Surrogate-model predictions

## Cmc21 Bi2SiO5(100) on I41/a CaZnF4(001)
ML-estimated r²SCAN+rVV10 results
work of separation: 1.69 J/m²

## In(101)/V2C(010)
ML-estimated r²SCAN+rVV10 results
work of separation: 2.75 J/m²